Surrogate-model predictions

| Formula | Symmetry | Case | Method | Migration barrier [eV] |
|---|---|---|---|---|
| Si | Fd-3m | Zn migration by the vacancy mechanism, diamond-cubic, on Si's site, paired with a vacancy of Si, charge -1 | surrogate r²SCAN | 1.21 |
| bixbyite Y2O3 | - | diffusion of interstitial Pt, q=+4 | ML-estimated r²SCAN | 2 |